# Predictions of a model fitted to DFT for real and hypothetical materials

When Bi2 Ge2 S5 in #164 is calculated with ML-r2SCAN and r2SCAN+rVV10, the optical permittivity ε<sub>opt</sub> is 17.4.
When Al on the Mg site (Al<sub>Mg</sub>) in Mg1 O5 Se2 in #60 (defect formation energy minimized over growth conditions) is calculated with ML-r2SCAN with HSE06 band edges (remark: further charges may be stable), the formation energy with the Fermi level at midgap is 1.18 eV.